Crystal  Space group  Case  Functional  Result
Cu2HgSiSeS3  Pmn21  (010) facet, from the bulk band edges  ML-r2SCAN+rVV10  ionization energy 5.21 eV
R-3m NaScO2(0001) on I-42d CuGaTe2(110)  -  -  ML-r2SCAN+rVV10 with HSE06 band edges  valence offset (film less substrate) -0.04 eV